Estimates, from a fitted model

# ML-estimated band gap [eV]; ML-estimated enthalpy of formation from the elements [eV/atom]; ML-estimated melting point [K]; ML-estimated bulk modulus [GPa]; ML-estimated atomic volume Ω [Å³]
LiCd4As3: 0.30 -0.29 1030 52 23.0
Lu₀.₂₄Ho₀.₇₆VO₄: 3.7 -3.17 2016 138 13.19
Rb2Sn(InTe3)2 (P-3): 1.1 -0.64 847 14.7 37.7
K2AgBr2I: 3.4 -1.42 736 17.7 33.9
LaMoIO₄: 2.5 -2.52 1461 49.2 18.59
P2Sr2Zn: 1.7 -1.04 1559 52 25.5
Cd₃.₈₈Sn₀.₁₂As₂I₃: 1.9 -0.44 912 28.2 31.1
Gd₂TiNiO₆: 2.7 -3.18 2207 171 11.62
Ba2As2O5: 3.6 -2.36 1297 45.6 18.10
ICl₂.₉₉F₀.₀₁: 2.2 -0.30 309 8.5 30.7
As₂Eu₂PrSe₈Yb: 1.3 -1.45 1285 44.4 26.5
In₀.₇₆Ga₀.₂₄As: 0.55 -0.31 1188 61 26.5
Rb₂LiLuCl₆ (Fm3̄m, cubic): 7.6 -2.44 1007 23.9 27.2
Rb₂GeSe₂.₉₉Te₀.₀₁: 2.1 -1.02 874 15.6 34.1
S₀.₀₅Te₀.₄₅Se₀.₃₅PbO₀.₁₅: 0.41 -0.50 1118 45.2 29.1
EuAg₂GeSe₄ (Ama2, orthorhombic): 1.8 -0.79 1085 39.8 25.2